Estimates, from a fitted model

For each compound: ML-estimated fundamental band gap [eV]; ML-estimated thermal conductivity κ [W/m·K]
B₂MnNiO₆: 2.16 8.7
Ge0.2Sn0.8Se: 0.90 0.83
cadmium lead oxide (CdPbO₃): 1.95 4.48
K2NbTlTe4: 1.36 0.51
barium strontium bromide (Ba₀.₂Sr₀.₈Br₂): 6.09 0.67
cadmium zinc telluride (Cd₀.₈₅Zn₀.₁₅Te): 1.61 2.34
ZnS0.86Se0.14: 3.30 7.0
Pb0.99Sn0.01Cl2: 4.34 0.61
Cu₀.₆₈Ga₀.₆₄Ge₀.₀₇Sn₀.₂₈S₂ (space group I4̄2d, no. 122): 1.75 1.96
ytterbium mercury sulfide (Yb₂HgS₄): 2.12 1.57
sodium gadolinium tungsten oxide (Na₅GdW₄O₁₆): 4.09 1.75
Cu₀.₁Cd₀.₉CO₃: 3.72 3.13
Er₄TiSe₃.₉₆S₀.₀₄O₄: 0.30 1.59
Na2.92K0.08SeH: 3.41 1.72
magnesium europium oxide (MgEu₃O₅): 3.07 4.42
NiSrSb₂Se₇: 0.90 0.76
CoC₂S₂N₁.₉₄O₀.₀₆: 3.12 3.99
ScGa₃S₆: 2.56 1.80
Cs₂Sn₃Sb₂O₁₀: 3.30 1.62
Rb₂KSbS₄ (space group I4̄2m, no. 121): 2.86 0.85
In0.41Ga1.59O3: 4.26 9.7
lead zinc telluride (Pb₀.₉₃Zn₀.₀₇Te): 0.38 1.49
CsCeBaSe₂.₉₅Li₀.₀₅: 2.41 0.85
Ca0.85Ba0.15I2: 5.58 0.88